Estimates for ideal, clean interfaces

Crystal, Method, Remark, Work of separation [J/m²]
Hf (0001) (P6₃/mmc)/NiS (112̄0) (R3m), surrogate r2SCAN+rVV10, -, 3.81
Rh₂P (110) (Fm3̄m)/Nb₅Se₄ (100) (I4/m), surrogate r2SCAN+rVV10, -, 1.2
ZnSe (110) (F4̄3m)/NaTmS₂ (101̄4) (R3̄m), surrogate r2SCAN+rVV10, -, 0.51
Ir (111)/MoC (101̄0) (tungsten carbide structure) interface, surrogate r2SCAN+rVV10, "this method has passed no lab check, and failed one on pairs that react", 4.76
R3m NiS(11-20) on Fm-3m TbAs(100), surrogate r2SCAN+rVV10, -, 1.29
Fm-3m Au(100) on I4/mmm La2O2Te(103), surrogate r2SCAN+rVV10, this method failed a lab check: work of separation, 1.1
V₃B₂ (201) (P4/mbm)/Zr (101̄1) (P6₃/mmc), surrogate r2SCAN+rVV10, -, 4.44
P-6m2 TaN(11-20) on Cm ScAl3N4(010) [wurtzite (11-20)], surrogate r2SCAN+rVV10, this method failed a lab check: work of separation, 2.6